Estimates for ideal, clean interfaces

Task: estimate the ML-estimated r2SCAN+rVV10 result for Au(100) deposited on KHoS$_2$(0001) (remark: this method failed a lab check: work of separation).
Answer: work of separation (WoS) 0.39 J m-2

Task: estimate the ML-estimated r2SCAN+rVV10 result for Pt$_2$Si(101) deposited on MnIr(110).
Answer: work of separation (WoS) 3.71 J m-2

Q: What does ML-estimated r2SCAN+rVV10 give for NaLuS$_2$(10-14) deposited on cubic PbTiO$_3$(100)?
A: The work of separation (WoS) is 1.65 J m-2.

Q: What does ML-estimated r2SCAN+rVV10 give for R-3m PtCoO2(01-12) on I4/mmm Ba2HfS4(110) (remark: this method failed a lab check: work of separation)?
A: The work of separation (WoS) is 1.23 J m-2.

Q: What does ML-estimated r2SCAN+rVV10 give for P-3m1 Pr2O2S(01-11) on P21/c Sr2B2O5(001)?
A: The work of separation (WoS) is 0.85 J m-2.

Q: What does ML-estimated r2SCAN+rVV10 give for Ti$_3$AlN(100) deposited on cubic ZnS(110) (remark: this method failed a lab check: work of separation)?
A: The work of separation (WoS) is 1.36 J m-2.

Q: What does ML-estimated r2SCAN+rVV10 give for Pnma HfSi(001) on Fm-3m Cu(111)?
A: The work of separation (WoS) is 3.06 J m-2.

Task: estimate the ML-estimated r2SCAN+rVV10 result for InTaO$_4$(110) deposited on HfS$_3$(001).
Answer: work of separation (WoS) 0.36 J m-2

Q: What does ML-estimated r2SCAN+rVV10 give for LaNi$_2$(111) deposited on Fe(110)?
A: The work of separation (WoS) is 2.91 J m-2.

Task: estimate the ML-estimated r2SCAN+rVV10 result for ScSb(100) deposited on Cu$_2$CdSnTe$_4$(001) (remark: this method failed a lab check: work of separation).
Answer: work of separation (WoS) 0.56 J m-2

Task: estimate the ML-estimated r2SCAN+rVV10 result for C2/m Ni3Sn4(100) on P21212 Pd7Se4(010).
Answer: work of separation (WoS) 2.79 J m-2

Q: What does ML-estimated r2SCAN+rVV10 give for Ca$_4$P$_2$O(101) deposited on BaF$_2$(111)?
A: The work of separation (WoS) is 0.85 J m-2.